| Compound | Functional | Remark | Result |
|---|---|---|---|
| 1L-InSe in contact with Rh(100) | ML-r2SCAN+rVV10 with HSE06 band edges | this method failed a lab check | Schottky barrier Φn 0.70 eV |
| AgNbO₃/Sr₀.₅Ca₀.₅Sn₀.₂₅Ti₀.₇₅O₃ heterostructure, (001) orientation, at the in-plane lattice constant of LaAl₀.₇₅Sc₀.₂₅O₃ | an ML model of a dielectric-dependent hybrid + spin-orbit coupling | this method failed a lab check | band offset VBM(AgNbO₃) − VBM(Sr₀.₅Ca₀.₅Sn₀.₂₅Ti₀.₇₅O₃) 1.16 eV |